Crystal, Symmetry, Case, Method, Remark, Result
ordered Al0.875Ga0.125N, Cm, "Al_Ga–Ga_Al double antisite, charge: 0", ML-DFT (r2SCAN), -, total energy change on exchanging the positions of two nearby atoms -0.2 eV
strontium molybdate(VI), I4_1/a, F(O), ML-hybrid DFT (HSE06), further charges may be stable, (1+/0) thermodynamic transition level above the valence band edge 3.8 eV
amorphous Si0.62Sc0.35Ta0.03O0.98N0.57, -, -, an ML model of a learned potential, -, dens. 3.3 g/cm^3
amorphous SrO-doped SiO2 (22 mol% SrO), -, -, ML-r2SCAN+rVV10, a learned potential made the glass, formation energy -3.1 eV/atom
amorphous B62Cu38 oxynitride with 6% N, -, -, ML-r2SCAN with HSE06's shift, a learned potential made the glass; this method failed a lab check, predicted Tauc gap 4.3 eV
TaV2/Ga2AsSb(001) interface, -, -, ML-DFT (r2SCAN), -, specific interface energy γ_i 0.3 J m⁻²
ZnSe, F-43m, Cr on Zn's site, ML-r2SCAN with HSE06 band edges, further charges may be stable, (0/1-) thermodynamic transition level above the valence band edge 2.1 eV
tricopper silicide, Pmmn, "Cu_Si–Si_Cu double antisite, charge: 0", ML-DFT (r2SCAN), -, total energy change on exchanging the positions of two nearby atoms 0.7 eV
Li4MoNbO10V, P-42m, -, ML-GW (G0W0 from r2SCAN), -, predicted energy band gap 5.7 eV
CeCl6Pb, P-31c, -, ML-r2SCAN+rVV10, -, incompressibility 17 GPa
Ba3LaMnAs4, P-1, -, ML-DFT (r2SCAN), -, predicted energy band gap 0.0 eV
Ag2HgS3SiTe, Cm, -, ML-DFT (r2SCAN), -, ΔH_f -0.3 eV/atom
ML molybdenum ditelluride contacted by nickel disilicide (110), -, -, ML-r2SCAN+rVV10, -, unrelaxed interfacial cleavage energy 0.4 J m⁻²
monolayer α-In2Se3 (tetrahedral In down) on PdTe2, -, -, ML-r2SCAN+rVV10 with HSE06 band edges, this method failed a lab check, Φ_Bn 0.7 eV
B22CuH24N4O8, P-1, -, ML-r2SCAN+rVV10, -, incompressibility 17 GPa
Co4MnSi3, Im-3m, -, ML-DFT (r2SCAN), -, predicted energy band gap 0.0 eV
FeIrTe4Ti3W13, Pmmm, -, ML-DFT (r2SCAN), -, incompressibility 131 GPa
"amorphous Nb2O5-SiO2-ZrO2 (35.1 mol% Nb2O5 and 28.4 mol% ZrO2, balance SiO2)", -, -, ML-DFT (r2SCAN), a learned potential made the glass, static relative permittivity 15
Ca2CoO3, Immm, "(101) surface, from the bulk band edges", ML-DFT (r2SCAN), -, E_vac − E_VBM 3.0 eV
NS3Y4, Cmmm, "neutral V(N), in the nitrogen-rich limit", ML-DFT (r2SCAN), -, defect formation energy 4.2 eV
Ca2PtGe, Amm2, (104) surface, ML-DFT (r2SCAN), -, C adsorption energy (r2SCAN) 2.8 eV
B2Ru3Sr, P6/mmm, -, ML-DFT (r2SCAN), without LO-TO splitting, highest-frequency Γ mode without LO–TO splitting 566 cm-1
BHf3N5, P3, -, "ML-r2SCAN, quasi-harmonic to first order", -, average linear CTE at room temperature (r2SCAN) 6 10⁻⁶/K
cobalt disilicide, I4/mcm, "Co diffusion via vacancies, path: the easiest", ML-r2SCAN on a learned potential's paths, -, migration barrier 2.4 eV